Machine-learning estimates for possibly hypothetical materials (not first-principles results).

With ML-r2SCAN+rVV10, we obtain for amorphous Zr72La22Ti6 oxide (remark: a learned potential made the glass) a Young's modulus of 121 GPa.
With ML-r2SCAN+rVV10, we obtain for cubic NbN (100) covered by cubic CrN (100) (remark: this method failed a lab check) a work per unit area to separate the interface into two free surfaces of 3.48 J/m2.